MoB (molybdenum boride) (space group Cmcm, #63), (111) surface plane | ML-r2SCAN meta-GGA | work function 4.7 eV
Co2NiBe6 intermetallic (space group Pmmm, #47), (111) surface plane | ML-r2SCAN meta-GGA | work function 4.8 eV
La12YHf3Sn15Sb5(100) surface (space group P1, #1) | ML-r2SCAN meta-GGA | work function 3.6 eV
ZrSi2 (space group I41/amd), (001) surface | ML-r2SCAN meta-GGA | work function 4.4 eV
Y2SnTe7 (space group Cmmm), (100) surface | ML-r2SCAN meta-GGA | work function 5.1 eV
TiW4 intermetallic (space group R-3m, #166), (0001) surface plane | ML-r2SCAN meta-GGA | work function 3.6 eV
Ca2AuN (calcium gold nitride) (space group Cmcm, #63), (100) surface plane | ML-r2SCAN meta-GGA | work function 3.1 eV
La3Ag2Al7 intermetallic (space group R-3m, #166), (01-15) surface plane | ML-r2SCAN meta-GGA | work function 3.5 eV
CoHf2N2 (space group I4/mmm), (103) surface | ML-r2SCAN meta-GGA | work function 3.4 eV
SnCuAl intermetallic (space group Cmcm, #63), (151) surface plane | ML-r2SCAN meta-GGA | work function 4.3 eV
Co4GaN3 (cobalt gallium nitride) (space group P6_3/mmc, #194), (21-30) surface plane | ML-r²SCAN+rVV10 | work function 4.6 eV
Ni5As (nickel arsenide) (space group C2/m, #12), (31-2) surface plane | ML-r2SCAN meta-GGA | work function 4.9 eV
YPdPt4 intermetallic (space group F-43m, #216), (310) surface plane | ML-r2SCAN meta-GGA | work function 4.6 eV
Hf2CN (space group P21), (20-1) surface | ML-r2SCAN meta-GGA | work function 2.8 eV
PtH (platinum hydride) (space group I4/mmm, #139), (110) surface plane | ML-r2SCAN meta-GGA | work function 5.4 eV
LaNiGa intermetallic (space group C2/m, #12), (001) surface plane | ML-r2SCAN meta-GGA | work function 2.6 eV
Fe4CoSi3 (space group I4/mcm), (101) surface | ML-DFT (PBEsol) | work function 4.8 eV
Sc6SiAsSe4(110) surface (space group P2_13, #198) | ML-r2SCAN meta-GGA | work function 3.3 eV
ScNi4In intermetallic (space group F-43m, #216), (111) surface plane | ML-r2SCAN meta-GGA | work function 4.4 eV
Au3Sn2Sb2 (gold tin antimonide) (space group C2/m, #12), (60-1) surface plane | ML-r2SCAN meta-GGA | work function 4.5 eV
Pd3AuSb (palladium gold antimonide) (space group C2/c, #15), (101) surface plane | ML-DFT (PBEsol) | work function 4.9 eV
Ba2CuGaSi2 (barium copper gallium silicide) (space group Fmmm, #69), (101) surface plane | ML-r2SCAN meta-GGA | work function 2.8 eV
Ir3Nb2Mo intermetallic (space group P2_1/m, #11), (10-1) surface plane | ML-r2SCAN meta-GGA | work function 4.3 eV
Ru4Ni3 intermetallic (space group R-3m, #166), (10-14) surface plane | ML-r²SCAN+rVV10 | work function 4.9 eV